* monoclinic C11H9AgCl4N2O2 (space group P21): ML-r2SCAN+U highest phonon frequency ω_max 3405 1/cm
* triclinic Au12Ag12ZrMg3 (space group P-1): ML-r2SCAN+rVV10 ρ 13 g/cm³
* hexagonal Co6Sc2Ca (space group P6/mmm): ML-r²SCAN cohesive energy 4.4 eV per atom
* orthorhombic C12H12PdO6 (space group C2221): ML-r2SCAN+rVV10 shifted to the HSE06 gap Abbe number 20